Estimates, from a fitted model

Columns: ML-estimated band gap E_g [eV]; ML-estimated modulus of compression [GPa]; ML-estimated shear modulus μ [gigapascals]; ML-estimated melting point [K]
NdYbO3 is 4.0, 150, 71, 2591
Co0.85Fe0.15O is 2.9, 173, 64, 1745
Li2ZnSnTe4 is 1.1, 28.3, 11, 944
AgScO4 is 1.8, 118, 48, 1229
Ga0.96In0.04V4S8 is 0.27, 110, 45, 1588
TlPb0.5Hg0.5I3 is 2.1, 16.4, 7.5, 598
ZrNF is 3.1, 167, 80, 2105
BiI0.37Cl0.63O is 2.1, 45.7, 24, 932
Na15Li2Fe3Ge4O21 is 3.2, 64, 28, 1211
Nb11(CuO6)5 is 1.8, 131, 49, 1557
NbS6Ni2B is 1.1, 55, 31, 1324
CeIn3S4.8Te1.2 is 1.3, 43.3, 21, 1305
Eu3BiP2O11 is 2.9, 130, 56, 1662
O8S2TbV is 2.7, 54, 35, 1097
LiMg0.61Sr0.39O2 is 4.2, 93, 58, 1523
SmNbS4 is 1.6, 80, 31, 1578
S3.2VH12N3O4.8 is 2.9, 15.7, 8, 444
InP0.8Sb0.2 is 0.9, 63, 30, 1122
Mg0.8Fe0.2Te is 2.0, 36.2, 14, 1301
CsGaI3 is 2.3, 11.6, 5.4, 666
SnAgCr0.3Sc0.7Te3 is 0.29, 42.0, 19, 1073
ZnW0.8Mo0.2O4 is 3.4, 141, 49, 1410
Ba2Bi1.1As0.9Se5 is 1.1, 37.7, 20, 1197
Cu2GeSe2.49S0.51 is 1.1, 69, 26, 975
GaAg2BiS4 is 1.6, 49.3, 17, 1060
BiHg2SeI5 is 2.0, 17.6, 8, 648
Cs5Na6(BO2)11 is 5.6, 37.4, 17, 1102
LiYGeS4 (P21/c) is 3.0, 45.9, 23, 1219
Cs3.6Na0.4Cu3Bi9S17 is 0.65, 36.7, 19, 1035
Ag0.6Cu0.4GaTe2 is 1.2, 44.4, 21, 1017
Cs4SiSnTe4S is 1.7, 13.1, 6.7, 925
Cs2TaAgSe4 (Fddd) is 2.3, 15.1, 6.6, 1078